This document contains no calculations or measurements, only machine-learned estimates of what each named method would give. Some random noise has been added.

For W at an interstitial site placed at the Ag (fcc)-on-Ge(001) interface (remark: an idealized interface), the interfacial segregation energy expected from surrogate r2SCAN is -2.2 eV.
With exchange and correlation described by surrogate r2SCAN, the segregation energy (negative when the best interface site is more stable than a site inside the semiconductor) for interstitial H at an interface site in the ZrC/SiGe(001) stack (remark: an idealized interface) is -1.2 eV.
The surrogate r2SCAN value of the segregation energy for an interface between Na (bcc) and Si(110) containing a single Cu interstitial (remark: an idealized interface) is -1.44 eV.
The surrogate r2SCAN number for the minimum segregation energy (interface minus semiconductor interior, at the most favourable site) of the Ti interstitial where Ni2P meets Ge(111) (remark: an idealized interface) is -4.1 eV.
Question: For Bi on the Ge sublattice where Ni2B meets Ge(111) (remark: an idealized interface), what is the bulk-to-interface segregation energy in surrogate r2SCAN? Answer: -1.2 eV.
